Calculated results with some random noise added

Compound & Symmetry & Case & Method & Remark & Result \\
\hline
bixbyite Sc2O3 & - & interstitial Br atom carrying total charge -1 & approximate r2SCAN & In r2SCAN a form with the displaced host atom further from the guest, or the host further rearranged, lies up to 1.2 eV below the lowest compact form & migration energy (in all three dimensions) 1.35 eV \\
Ga2O3 & - & diffusing P interstitials carrying total charge +3, β-phase & approximate r2SCAN & - & diffusion barrier (along [0 1 0]) 1.71 eV \\
ZnS & - & Li on interstitial sites, q = +1, zinc-blende & approximate r2SCAN & - & migration barrier (in all three dimensions) 0.91 eV \\
SiC & - & O interstitial [0], 3C & approximate r2SCAN & r2SCAN's barrier changed by +0.33 eV from the smaller supercell to the larger, so it may not be converged in the cell's size & migration barrier (in all three dimensions) 2.99 eV \\
InP & F-43m & N migration by the interstitial mechanism, zinc-blende, charge +1, unpaired electrons: 2 & approximate HSE06 & If the spin changes on the way, to 0 unpaired electrons, the barrier in r2SCAN could be as low as 1.08 eV; If the spin changes on the way, to 0 unpaired electrons, the barrier in HSE06 could be as low as 1.18 eV & kinetic barrier to long-range diffusion (in all three dimensions) 1.7 eV \\
Cu & Fm-3m & vacancy-assisted Mg on Cu sites (with V_Cu), fcc & approximate r2SCAN & - & energy barrier for diffusion (excluding formation) (in all three dimensions) 0.87 eV \\
SiGe & F-43m & interstitial Co atoms in the +1 charge state, ordered zinc-blende, unpaired electrons: 2 & approximate r2SCAN & - & energy barrier for diffusion (excluding formation) (in all three dimensions) 0.73 eV \\
Si & - & substitutional Sb on the Si sublattice diffusing with a Si vacancy with charge -1, diamond-cubic & approximate r2SCAN & - & long-range migration barrier (in all three dimensions) 1.1 eV \\
quartz-type GeO2 & - & N_O-V_O pair with charge +1 & approximate r2SCAN & r2SCAN's barrier changed by -0.34 eV from the smaller supercell to the larger, so it may not be converged in the cell's size; In r2SCAN a form with the empty site further from the guest, or the host further rearranged, lies up to 1.4 eV below the lowest compact form; The r2SCAN search in 243 sites also met a path whose top is at only about 2.0 eV & hopping barrier for long-range diffusion (in all three dimensions) 2.73 eV \\
BAs & - & -2 state of interstitial C atoms, zinc-blende & approximate r2SCAN & - & diffusion barrier (at least along [0 0 1]) 1.61 eV \\
WSe2 & - & Br_i in the +1 charge state, bulk 2H & approximate HSE06 & - & kinetic barrier to long-range diffusion (within the (0 0 1) plane) 0.03 eV \\
In2O3 & Ia-3 & interstitial Ni diffusion, bixbyite, charge +2, unpaired electrons: 2 & approximate r2SCAN & - & migration barrier (in all three dimensions) 1.91 eV \\
ZnSe & F-43m & K(i) carrying total charge +1, zinc-blende & approximate HSE06 & - & migration barrier (in all three dimensions) 0.62 eV \\
Y2O3 & - & Sc_Y–V_Y pair [-3], bixbyite & approximate r2SCAN & - & kinetic barrier to long-range diffusion (in all three dimensions) 2.44 eV \\
ZrSiO4 & I41/amd & P migration by the interstitial mechanism, zircon-type, charge -1 & approximate r2SCAN & - & migration barrier (along [0 0 1]) 1.3 eV \\
Si2N2O & - & B on interstitial sites carrying total charge -1, orthorhombic & approximate r2SCAN & - & migration energy (within the (0 0 1) plane) 3.44 eV \\
rutile TiO$_2$ & P4$_2$/mnm, no. 136 & interstitial vanadium diffusion, q = +5 & approximate HSE & In r2SCAN a form with the displaced host atom further from the guest, or the host further rearranged, lies up to 0.3 eV below the lowest compact form & migration barrier along [0 0 1] 0.31 eV \\
La2O3 & P-3m1 & migration of interstitial Mo, hexagonal, charge +2 & approximate r2SCAN & The lowest form's or the saddle's largest moves, in the smaller cell and then in HSE06, add up to over 0.8 Å, so HSE06's value is less sure; If the spin changes on the way, to 2 unpaired electrons, the barrier in r2SCAN could be as low as 2.43 eV; If the spin changes on the way, to 2 unpaired electrons, the barrier in HSE06 could be as low as 2.43 eV & kinetic barrier to long-range diffusion (within the (0 0 1) plane) 2.36 eV \\
WS2 & P63/mmc & vacancy-assisted Cl on S sites (with V_S) [+1], bulk 2H & approximate HSE06 & At the highest saddle the closed shell isn't the lowest electronic state & migration barrier (at least along [1 0 0]) 2.97 eV \\
HfSiO4 & I41/amd & Sn in interstitial configuration with charge 0, zircon-type & approximate r2SCAN & The lowest form's or the saddle's largest moves, in the smaller cell and then in HSE06, add up to over 0.8 Å, so HSE06's value is less sure & migration barrier (along [0 0 1]) 0.63 eV \\
SrTiO3 & - & interstitial Hf atom in the +4 charge state, tetragonal & approximate r2SCAN & - & kinetic barrier to long-range diffusion (in all three dimensions) 2.83 eV \\
TiC & - & F_int, rock-salt & approximate r2SCAN & - & migration energy (in all three dimensions) 4.4 eV \\
LaAlO3 & - & mobile interstitial Pd carrying total charge 0, rhombohedral & approximate r2SCAN & - & migration barrier (in all three dimensions) 0.69 eV \\
ZnTe & F-43m & Cr migration by the interstitial mechanism, zinc-blende, charge 0, unpaired electrons: 4 & approximate r2SCAN & The search reached its limit of time before it had tried every likely hop, so a lower path is likelier than usual; In r2SCAN, at the highest saddle, a mostly filled level lies 0.15 eV above the host's conduction edge, so with that method's gap the defect may not hold this charge there; The lowest form's or the saddle's largest moves, in the smaller cell and then in HSE06, add up to over 0.8 Å, so HSE06's value is less sure & migration barrier (in all three dimensions) 0.75 eV \\
Cu2O & Pn-3m & migration of interstitial Ru, cuprite, charge +1, unpaired electrons: 3 & approximate r2SCAN & The search reached its limit of time before it had tried every likely hop, so a lower path is likelier than usual; The lowest form's or the saddle's largest moves, in the smaller cell and then in HSE06, add up to over 0.8 Å, so HSE06's value is less sure & activation energy for migration (in all three dimensions) 0.68 eV \\
GaAs & F-43m & vacancy-mediated Se diffusion, zinc-blende, on As's site, paired with a vacancy of As, charge -2 & approximate r2SCAN & - & migration enthalpy (in all three dimensions) 2.98 eV \\
GaN & - & F atom at an interstitial site with charge -1, wurtzite & approximate r2SCAN & - & migration barrier (along [0 0 1]) 1.85 eV \\
MgO & Fm-3m & interstitial Co diffusion, rock-salt, charge 0, unpaired electrons: 1 & approximate r2SCAN & - & migration barrier (in all three dimensions) 0.34 eV \\
BN & - & +2 state of Ta on interstitial sites, hexagonal, unpaired electrons: 3 & approximate r2SCAN & - & rate-limiting migration barrier (within the (0 0 1) plane) 1.51 eV \\
monoclinic ZrO2 & - & Ga on interstitial sites carrying total charge +1 & approximate r2SCAN & - & migration barrier (along [1 0 1]) 2.69 eV \\
C & Fd-3m & F migration by the interstitial mechanism, diamond-cubic, charge -1 & approximate r2SCAN & r2SCAN's barrier changed by -0.70 eV from the smaller supercell to the larger, so it may not be converged in the cell's size; At the highest saddle the closed shell isn't the lowest electronic state & migration enthalpy (in all three dimensions) 0.76 eV \\
Al2O3 & - & interstitially diffusing Cl with charge -1, θ-phase & approximate HSE06 & - & kinetic barrier to long-range diffusion (along [0 1 0]) 0.78 eV \\